Q: What does ML-r2SCAN give for In2BAs3O12 (P63/m)?
A: The electron polaron binding energy is 128 meV.

Q: What does ML-r2SCAN give for Cr3ZnC2 (P63/mmc)?
A: The R(650 nm) is 53.8 %.

Task: estimate the ML-r2SCAN result for Ba₂Co₄Sn₂P₂N₃ (P3̄m1, no. 164).
Answer: absorptive part of the interband relative permittivity at 1.5 eV 16.3

Q: What does ML-r2SCAN give for ZnMo₂PtAu₄ (R3̄m, no. 166)?
A: The energy width ΔE of the hyperbolic window is 0.000 eV.